Estimated by a model fitted to DFT

According to estimated HSE06, the 1NN complex of Ti on the Si sublattice with interstitial F in sinoite (Si2N2O) (remark: shallow levels aren't counted) has a +1/0 thermodynamic level (from VBM) of 0.57 eV.
At the ML-estimated HSE06 level, the first-neighbour pair formed by Pd substituting for Si and Sn substituting for Si in diamond cubic Si in Fd-3m shows a complex binding energy, Pd_Si(0) + Sn_Si(0) → Pd_Si–Sn_Si(0) of 0.24 eV.
According to ML-r2SCAN, Br_int [-1] in BeO (wurtzite) has a kinetic barrier to long-range diffusion of 1.82 eV.
According to ML-predicted HSE06, the O vacancy paired with the N_i defect at nearest-neighbour distance in tetragonal SrTiO3 (remark: shallow levels aren't counted) has a +2/+1 thermodynamic level (from VBM) of 1.91 eV.
According to surrogate HSE06, the nearest-neighbour pair of S substituting for O and a single Nb atom replacing Ti in anatase (TiO2) has a binding energy (positive if they attract) (Nb_Ti(+1) + S_O(+7) → Nb_Ti–S_O(+8)) of -0.68 eV.
At the ML-predicted HSE06 level, Si replacing an Y atom paired with a Mn_i interstitial in bixbyite Y2O3 (remark: shallow levels aren't counted) shows an energy of the +4/+3 transition above the valence band top of 1.57 eV.
According to estimated HSE06, a nearest-neighbor pair of a tellurium atom occupying a sulfur site and calcium replacing a molybdenum atom in 2H-MoS2 in P63/mmc has a charge-neutral pair binding energy of 0.65 eV.
According to estimated HSE06, the N_F-K_i pair in CaF2 in Fm-3m has a stabilization energy of the pair in N_F(+2) + K_i(+1) → N_F–K_i(+3) of -0.62 eV.
At the ML-HSE06 level, F occupying one O site and Br occupying one O site on neighbouring sites in bixbyite In2O3 shows a complex binding energy with E_F at mid-gap of -0.21 eV.
At the surrogate HSE06 level, a H_i interstitial beside Li substituting for Hf in monoclinic HfO2 in P21/c shows a binding energy in the neutral charge state of 5.42 eV.
According to ML-predicted HSE06, the Cu_i defect and B occupying one Ge site on neighbouring sites in alpha-quartz GeO2 in P3121 (remark: shallow levels aren't counted) has a CBM-referenced depth of ε(+2/+1) of 5.21 eV.
According to estimated HSE06, the Na interstitial as a nearest neighbour of Ga substituting for Sn in alpha-SnO has a binding energy (positive if they attract) (between neutral defects) of 0.8 eV.